- amorphous Si84Y12La4 oxide: an ML model of a learned potential density 2.7 g cm⁻³
- a-GaGeTeSe (atomic ratio Ga:Ge:Te:Se = 33:20:13:34): an ML model of a learned potential density 4.8 g cm⁻³
- a-Si23.9La11.3O64.8: an ML model of a learned potential density 3.6 g cm⁻³
- a-Si31.7Y3.5O57N7.8: an ML model of a learned potential density 2.6 g cm⁻³
- amorphous Sr36Si32Sc32 oxynitride with 23% N: an ML model of a learned potential density 3.7 g cm⁻³
- a-SiTeSe (atomic ratio Si:Te:Se = 36:53:11): an ML model of a learned potential density 4.0 g cm⁻³
- a-Al31.6Y8.4O60: an ML model of a learned potential density 3.5 g cm⁻³
- a-Al27.2Mg8.1Si5.3O59.4: an ML model of a learned potential density 2.8 g cm⁻³